Q: What does ML-HSE06 + SOC give for the AlP0.25As0.75/Ga0.375Al0.625As heterojunction grown on GaAs(001) (remark: this method failed a lab check)?
A: The valence band offset of AlAs0.75P0.25 with respect to Al0.625Ga0.375As is -0.32 eV.

Q: What does ML-HSE06 + SOC give for the Ge0.78125Si0.21875/Ge0.53125Si0.46875 heterojunction grown on MgS0.9375Te0.0625(110) (remark: this method failed a lab check)?
A: The valence band offset of Si0.21875Ge0.78125 with respect to Si0.46875Ge0.53125 is 0.18 eV.